Within ML-r²SCAN+rVV10, the interface between K(110) and KCl(001) (rock salt type) (remark: this method failed a lab check) is found to have an interfacial work of separation of 0.19 J/m².
Within ML-r²SCAN+rVV10, a-Se–S (79 at.% Se and 21 at.% S) (remark: a learned potential made the glass) is found to have a formation energy of 0.10 eV per atom.